manganese bismuth telluride Mn₃Bi₃Te₈ (space group P3̄), one manganese and one tellurium atom with their lattice sites swapped, charge: 0
functional: ML-r2SCAN
energy cost of swapping two nearby atoms: 2.5 eV

barium gadolinium rhodium oxide Ba₃GdRhO₆ (space group R3̄c), one barium and one gadolinium atom with their lattice sites swapped, charge: 0
functional: ML-r2SCAN
energy cost of swapping two nearby atoms: 2.1 eV

C12H20Ca2CuN6O22 (space group P-1), Cu and C on each other's sites, charge: 0
functional: ML-r2SCAN+U
energy cost of swapping two nearby atoms: 2.3 eV

barium gold oxide Ba₃AuO₄ (space group I4/mmm), one gold and one barium atom with their lattice sites swapped, charge: 0
functional: ML-r2SCAN
energy cost of swapping two nearby atoms: 3.2 eV

MnTiFe₄ intermetallic (space group F4̄3m), one manganese and one titanium atom with their lattice sites swapped, charge: 0
functional: ML-r2SCAN
energy cost of swapping two nearby atoms: 0.2 eV

Bi₂SbS₂ (space group C2/m), one antimony and one bismuth atom with their lattice sites swapped, charge: 0
functional: ML-r2SCAN+rVV10
energy cost of swapping two nearby atoms: 0.1 eV

FeN (iron mononitride) (space group Pnma), one iron and one nitrogen atom with their lattice sites swapped, charge: 0
functional: ML-r2SCAN
energy cost of swapping two nearby atoms: 6.6 eV

SrZrO₃ (strontium zirconium trioxide) (space group P6₃/mmc), one strontium and one zirconium atom with their lattice sites swapped, charge: 0
functional: ML-r2SCAN
energy cost of swapping two nearby atoms: 3.0 eV